ML-DFT-r2SCAN predicts that the (310) surface of Sr4Rb2O5 in C2/m has an E_vac − E_VBM of 2.8 eV.

ML-r²SCAN+rVV10 gives Hf2Rb2S9SnY2 (010) in P-1, #2 an E_vac − E_VBM of 4.4 eV.

ML-DFT-r2SCAN predicts that MgO2Sn (100) in P2_1/c, #14 has an E_vac − E_VBM of 5.3 eV.

ML-r²SCAN+rVV10 predicts that the (001) surface of Ba3TaAs3O in Pnma has an E_vac − E_VBM of 3.4 eV.

ML-DFT-r2SCAN predicts that pyrochlore O7Sm2Zr2 (100) (remark: 4f levels left out) has an E_vac − E_VBM of 5.0 eV.

ML-DFT-r2SCAN predicts that the (010) surface of InAl4S7 in Pmn21 has an E_vac − E_VBM of 6.0 eV.

ML-DFT-r2SCAN predicts that B2PbS4 (100) in P2_1/c, #14 has an E_vac − E_VBM of 5.6 eV.

ML-r²SCAN+rVV10 gives Te3Tl2Zr (10-1) in C2/m, #12 an E_vac − E_VBM of 4.6 eV.

ML-DFT-r2SCAN predicts that CsLaO8W2 (11-1) in C2/c, #15 has an E_vac − E_VBM of 6.7 eV.

ML-r²SCAN+rVV10 predicts that ordered Ga0.5Al0.5P (010) in Pna2_1, #33 has an E_vac − E_VBM of 5.8 eV.

ML-DFT-r2SCAN predicts that AsGe2LiO6 (021) in C2/c, #15 has an E_vac − E_VBM of 6.6 eV.

ML-DFT-r2SCAN predicts that Ge15S32Ti (02-21) in R-3m, #166 has an E_vac − E_VBM of 5.9 eV.

ML-r²SCAN+rVV10 predicts that Be2CdSe3 (331) in Fdd2, #43 has an E_vac − E_VBM of 6.2 eV.

ML-DFT-r2SCAN predicts that KLuSe3Zn (114) in Cmcm, #63 has an E_vac − E_VBM of 5.1 eV.

ML-r²SCAN+rVV10 predicts that Ba3O2S (01-12) in P-3m1, #164 has an E_vac − E_VBM of 3.6 eV.

ML-DFT-r2SCAN predicts that MgMn3O4 (101) in R-3m, #166 has an E_vac − E_VBM of 3.6 eV.

ML-DFT-r2SCAN predicts that BrF2Gd (10-2) in P2_1/m, #11 has an E_vac − E_VBM of 7.5 eV.

ML-DFT-r2SCAN predicts that the (110) surface of Y3Co3Cr2O12 in Ia-3d has an E_vac − E_VBM of 4.5 eV.

ML-r²SCAN+rVV10 predicts that Se4V (001) in P2_1/m, #11 has an E_vac − E_VBM of 4.9 eV.

ML-DFT-r2SCAN gives GaO4RbTi (100) in Pna2_1, #33 an E_vac − E_VBM of 5.8 eV.

ML-DFT-r2SCAN predicts that the (110) surface of RbLaTe2O8 in C2/c has an E_vac − E_VBM of 6.0 eV.

ML-r²SCAN+rVV10 gives MoO36W11 (01-1) in P1, #1 an E_vac − E_VBM of 8.1 eV.

ML-r²SCAN+rVV10 predicts that AlCdCuS3 (201) in C222_1, #20 has an E_vac − E_VBM of 5.5 eV.

ML-DFT-r2SCAN gives CsNb2O8Rb2Sc (001) in P-1, #2 an E_vac − E_VBM of 5.6 eV.